Neural-network predictions for materials that may not exist (not simulated directly):

ML-DFT-r2SCAN predicts that ordered CaMg₀.₅Zn₃.₅ (No. 115) has an energy of the lowest plasmon mode of 11.5 eV. ML-DFT-r2SCAN gives NiBaF₄ (No. 36) a specific isochoric heat capacity cv at T = 298 K of 0.490 J/(g K). ML-DFT-r2SCAN predicts that Rh₂Co₃Tc₂ (No. 160) has a square root of the mean-square Fermi velocity of 2.63 ×10⁵ m/s. ML-DFT-r2SCAN gives AlOF (No. 92) a hole effective mass along [001] of 2.24 m₀. ML-DFT-r2SCAN gives InNi₂Sc₄Si₄ (No. 12) a predicted band gap with SOC of 0.00 eV. ML-DFT-r2SCAN gives Al₃Mn₂Ti₃ (No. 71) an imaginary part of the relative permittivity at 633 nm of 25.1. ML-DFT-r2SCAN gives Y₆Mg₂BaO₁₂ (No. 174) (at T = 300 K) a percentage of lattice thermal conductivity from wave-like tunnelling of 17.9. ML-r2SCAN+U gives Co2GaF7 (I-4) a K/G of 3.05. ML-DFT-r2SCAN gives Ni₉Zr₂Cu (No. 123) a wavelength at the reflectance minimum of 482 nm. ML-DFT-r2SCAN predicts that CoSbSr (No. 14) has a bulk modulus (K) of 43 GPa. ML-DFT-r2SCAN predicts that Ga₂FeCa (No. 63) has a maximum plasma frequency of 4.35 eV. ML-DFT-r2SCAN gives Ni₂Pd₈Ga (No. 12) an unscreened Drude plasma frequency ħω_p of 4.13 eV. ML-DFT-r2SCAN gives Ba3Ag4GeAu2S8 (C2/c) an ionic dielectric constant of 7.8. ML-DFT-r2SCAN predicts that CuZnAuZr (No. 47) has a transverse elastic wave velocity vt of 1.86 km/s. ML-r2SCAN+rVV10 gives YGaF6 (C2/m) a magnetization M of 0.000 μB per atom. ML-r2SCANh predicts that V₂Mg₄NiO₁₀ (No. 5) has a largest local moment of 1.66 Bohr magnetons. ML-DFT-r2SCAN predicts that Rb3AsO4 (P63) (at 300 K) has a frequency below which phonons contribute 50% of κL of 29.9 1/cm. ML-r2SCAN+rVV10 gives Ba2CaY2Bi4Sb3Pt8 (P-4m2) an ε″ (interband, 2 eV) of 16.1. ML-r2SCAN+U and HSE06 gives Mg10Cr7Ga7NiO32 (I4/mmm) a wavenumber ν̃ of the most intense IR line of 445 1/cm. ML-r2SCAN, of the electrons alone, at long wavelengths gives BiTlS₂ (No. 141) a real part of the refractive index of 3.91. ML-r2SCAN with HSE06 band edges predicts that substitutional fluorine on the tellurium site (F_{Te}) in Zn₃Se₂Te (No. 9) (in the growth regime where the defect forms most readily) (remark: further charges may be stable) has an E_f(q = -1, EF = E_VBM) of 3.47 eV. ML-DFT-r2SCAN predicts that SrCu2GeSe4 (Ama2) has a theoretical minimum κL of 0.555 W/(m·K). ML-r2SCAN with HSE06 band edges predicts that N on Se's site in Cu2CdSnSe3S (Cm) (in the growth that favours it most) (remark: further charges may be stable) has an E_f(q = 0, EF = E_VBM) of 3.40 eV. ML-DFT-r2SCAN predicts that ScLiOS (No. 166) (at T = 300 K) has a lattice thermal conductivity of a polycrystal with 100 nm grains of 6.1 W/(m·K).